## BaGeS$_{2}$ (space group P4/nmm, tetragonal), evaluated at temperature T = 300 K
ML-r²SCAN results
lattice thermal conductivity κ$_{pure}$ of isotopically pure material: 1.61 W/(m·K)

## TlYGeBr$_{6}$ (space group P312, trigonal), evaluated at temperature T = 300 K
ML-r2SCAN+rVV10 results
lattice thermal conductivity κ$_{pure}$ of isotopically pure material: 0.41 W/(m·K)

## SeZrSnO$_{6}$ (space group P4$_{2}$nm, tetragonal), evaluated at temperature T = 300 K
ML-r2SCAN+U results
lattice thermal conductivity κ$_{pure}$ of isotopically pure material: 4.4 W/(m·K)

## RbTlGa$_{2}$S$_{3}$ (space group C2/m, monoclinic), temperature: 300
ML-r2SCAN+rVV10 results
isotropic average of the lattice thermal conductivity tensor at 300 K without isotopic disorder (phonon Boltzmann equation, r2SCAN meta-GGA): 0.78 W/(m·K)

## AgMgAlTe$_{3}$ (space group C222$_{1}$, orthorhombic), temperature: 300
ML-r2SCAN+rVV10 results
isotropic average of the lattice thermal conductivity tensor at 300 K without isotopic disorder (phonon Boltzmann equation, r2SCAN meta-GGA): 1.85 W/(m·K)

## Ni7Fe22O40 (space group C2), at 300 K
ML-r2SCAN+U results
lattice thermal conductivity κ$_{pure}$ of isotopically pure material: 12.1 W/(m·K)

## spinel ZnSc$_{2}$Se$_{4}$
ML-r2SCAN+rVV10 results
isotropic average of the lattice thermal conductivity tensor at 300 K without isotopic disorder (phonon Boltzmann equation, r2SCAN meta-GGA): 6.7 W/(m·K)

## Ge2Ta2O9 (space group P-42c), temperature: 300
ML-r²SCAN results
isotropic average of the lattice thermal conductivity tensor at 300 K without isotopic disorder (phonon Boltzmann equation, r2SCAN meta-GGA): 9.8 W/(m·K)

## SrTcB6O12 (space group C2), at 300 K
ML-r2SCAN+U results
lattice thermal conductivity κ$_{pure}$ of isotopically pure material: 5.4 W/(m·K)

## Li$_{7}$VO$_{6}$ (space group R3, rhombohedral), evaluated at temperature T = 300 K
ML-r²SCAN results
lattice thermal conductivity κ$_{pure}$ of isotopically pure material: 4.2 W/(m·K)

## Yb$_{2}$OsH$_{6}$ (space group Fm-3m, cubic), temperature: 300
ML-r²SCAN results
isotropic average of the lattice thermal conductivity tensor at 300 K without isotopic disorder (phonon Boltzmann equation, r2SCAN meta-GGA): 8.6 W/(m·K)

## Ga$_{8}$C$_{3}$P$_{4}$ (space group Amm2, orthorhombic), evaluated at temperature T = 300 K
ML-r²SCAN results
lattice thermal conductivity κ$_{pure}$ of isotopically pure material: 21.4 W/(m·K)

## Bi$_{2}$GaAsTe$_{6}$ (space group R3, rhombohedral), temperature: 300
ML-r2SCAN+rVV10 results
isotropic average of the lattice thermal conductivity tensor at 300 K without isotopic disorder (phonon Boltzmann equation, r2SCAN meta-GGA): 1.10 W/(m·K)

## TlInP$_{2}$Se$_{6}$ (space group P2$_{1}$, monoclinic), evaluated at temperature T = 300 K
ML-r²SCAN results
lattice thermal conductivity κ$_{pure}$ of isotopically pure material: 0.47 W/(m·K)

## Li3SbS4 (space group Cmc21), at 300 K
ML-r2SCAN+rVV10 results
lattice thermal conductivity κ$_{pure}$ of isotopically pure material: 3.7 W/(m·K)

## ZnFe2GeN4 (space group I212121), at 300 K
ML-r²SCAN results
lattice thermal conductivity κ$_{pure}$ of isotopically pure material: 55 W/(m·K)

## ordered ZnTe$_{0.25}$Se$_{0.5}$S$_{0.25}$ (space group I-42m, tetragonal), evaluated at temperature T = 300 K
ML-r²SCAN results
lattice thermal conductivity κ$_{pure}$ of isotopically pure material: 13.1 W/(m·K)

## GaVO$_{4}$ (space group P2$_{1}$/c, monoclinic), evaluated at temperature T = 300 K
ML-r2SCAN+U results
lattice thermal conductivity κ$_{pure}$ of isotopically pure material: 4.1 W/(m·K)

## NaCu$_{3}$Te$_{2}$ (space group R-3m, rhombohedral), temperature: 300
ML-r2SCAN+rVV10 results
isotropic average of the lattice thermal conductivity tensor at 300 K without isotopic disorder (phonon Boltzmann equation, r2SCAN meta-GGA): 0.61 W/(m·K)

## ordered CaHf$_{0.5}$Zr$_{0.5}$N$_{2}$ (space group I-4m2, tetragonal)
ML-r²SCAN results
isotropic average of the lattice thermal conductivity tensor at 300 K without isotopic disorder (phonon Boltzmann equation, r2SCAN meta-GGA): 8.3 W/(m·K)

## GeSiS$_{3}$ (space group P-1, triclinic), evaluated at temperature T = 300 K
ML-r2SCAN+rVV10 results
lattice thermal conductivity κ$_{pure}$ of isotopically pure material: 2.27 W/(m·K)

## ordered W$_{0.25}$Mo$_{0.75}$SeS (space group P-6m2, hexagonal), evaluated at temperature T = 300 K
ML-r2SCAN+rVV10 results
lattice thermal conductivity κ$_{pure}$ of isotopically pure material: 67 W/(m·K)

## KrF$_{2}$ (space group P4$_{2}$/mnm, tetragonal), evaluated at temperature T = 300 K
ML-r2SCAN+U results
lattice thermal conductivity κ$_{pure}$ of isotopically pure material: 2.10 W/(m·K)

## Al$_{3}$FeHg$_{2}$BiAsS$_{8}$ (space group Pnma, orthorhombic), evaluated at temperature T = 300 K
ML-r2SCAN+rVV10 results
lattice thermal conductivity κ$_{pure}$ of isotopically pure material: 1.34 W/(m·K)

## ZnSnP$_{2}$ (space group I-42d, tetragonal)
ML-r2SCAN+rVV10 results
isotropic average of the lattice thermal conductivity tensor at 300 K without isotopic disorder (phonon Boltzmann equation, r2SCAN meta-GGA): 45 W/(m·K)

## N$_{3}$SO$_{2}$F (space group Cc, monoclinic)
ML-r²SCAN results
isotropic average of the lattice thermal conductivity tensor at 300 K without isotopic disorder (phonon Boltzmann equation, r2SCAN meta-GGA): 1.46 W/(m·K)

## Mg$_{5}$Ga$_{4}$AgBi$_{3}$S$_{16}$ (space group P-3, trigonal)
ML-r²SCAN results
isotropic average of the lattice thermal conductivity tensor at 300 K without isotopic disorder (phonon Boltzmann equation, r2SCAN meta-GGA): 1.28 W/(m·K)

## Cu$_{3}$PaTe$_{4}$ (space group P-43m, cubic)
ML-r2SCAN+rVV10 results
isotropic average of the lattice thermal conductivity tensor at 300 K without isotopic disorder (phonon Boltzmann equation, r2SCAN meta-GGA): 3.10 W/(m·K)

## Ce$_{2}$VPO$_{8}$ (space group P2$_{1}$/m, monoclinic), evaluated at temperature T = 300 K
ML-r2SCAN+U results
lattice thermal conductivity κ$_{pure}$ of isotopically pure material: 3.01 W/(m·K)

## VBO$_{4}$ (space group I4$_{1}$/amd, tetragonal), temperature: 300
ML-r²SCAN results
isotropic average of the lattice thermal conductivity tensor at 300 K without isotopic disorder (phonon Boltzmann equation, r2SCAN meta-GGA): 23.4 W/(m·K)

## ordered Al$_{3}$Zn$_{0.25}$Cd$_{0.75}$SnAs$_{0.5}$P$_{4.5}$ (space group C2/c, monoclinic)
ML-r2SCAN+rVV10 results
isotropic average of the lattice thermal conductivity tensor at 300 K without isotopic disorder (phonon Boltzmann equation, r2SCAN meta-GGA): 14.8 W/(m·K)

## AgGeNbO5 (space group C2/c), at 300 K
ML-r2SCAN+U results
lattice thermal conductivity κ$_{pure}$ of isotopically pure material: 1.84 W/(m·K)